Surrogate-model predictions

zinc tungstate (010) with a zinc fluoride (100) overlayer; surrogate r²SCAN+rVV10; work of separation (WoS) 0.7 J m-2
gallium phosphate (0001) with a SrMg2Sb2(0001) overlayer; surrogate r²SCAN+rVV10; work of separation (WoS) 2.34 J m-2
nickel phosphorus trisulfide (001) with a tantalum nitride (11-20) [P-6m2] overlayer; surrogate r²SCAN+rVV10 (remark: this method failed a lab check: work of separation); work of separation (WoS) 1.77 J m-2
I4/m Zr5Te4(100) on P21/m ZrTe3(10-1); surrogate r²SCAN+rVV10; work of separation (WoS) 0.83 J m-2
I41/a CaMoO4(112) on Ibam Ba2ZnSb2(010); surrogate r²SCAN+rVV10; work of separation (WoS) 0.79 J m-2
sodium selenide (111) with a cadmium silicon arsenide (110) overlayer; surrogate r²SCAN+rVV10; work of separation (WoS) 0.28 J m-2
lithium antimonide (110) with a tin dioxide (100) overlayer; surrogate r²SCAN+rVV10; work of separation (WoS) 1.93 J m-2
CoGa(110) with a niobium carbide (100) overlayer; surrogate r²SCAN+rVV10; work of separation (WoS) 2.22 J m-2
copper dialuminide (211) with an iron palladium (001) overlayer; surrogate r²SCAN+rVV10; work of separation (WoS) 3.57 J m-2
Ta4N5(100) with a platinum(100) overlayer; surrogate r²SCAN+rVV10; work of separation (WoS) 3.86 J m-2
film of scandium(0001) on calcium molybdate (112); surrogate r²SCAN+rVV10 (remark: this method failed a lab check: a work of adhesion's change between two substrates); interfacial cleavage energy 2.9 J m-2
RbTmO2(10-14) with a bcc tungsten(100) overlayer; surrogate r²SCAN+rVV10 (remark: this method failed a lab check: work of separation); work of separation (WoS) 1.79 J m-2
Pm-3m Ba3SnO(110) on C2/c SrGa4O7(001); surrogate r²SCAN+rVV10 (remark: this method failed a lab check: work of separation); work of separation (WoS) 1.22 J m-2
PaAs(100) with a platinum silicide (100) overlayer; surrogate r²SCAN+rVV10; work of separation (WoS) 2.25 J m-2
molybdenum disilicide (101) with a ditantalum silicide (101) overlayer; surrogate r²SCAN+rVV10; work of separation (WoS) 4.14 J m-2
thorium tetrachloride (100) with a palladium(110) overlayer; surrogate r²SCAN+rVV10 (remark: this method failed a lab check: work of separation); work of separation (WoS) 0.76 J m-2